Estimates for ideal, clean interfaces

Formula; Functional; Work of separation [J/m²]
Fd-3m HfW2(110) on P42/mnm IrO2(100); ML-r2SCAN+rVV10; 5.89
monoclinic Ni3Sn4(001) on a NaCl-type InTe(111) substrate; ML-r2SCAN+rVV10; 1.27
hexagonal TaB2(10-12) on a tetragonal MnGa(001) substrate; ML-r2SCAN+rVV10; 4.47
B1 HoN(100) on a hexagonal WSe2(0001) substrate; ML-r2SCAN+rVV10; 0.46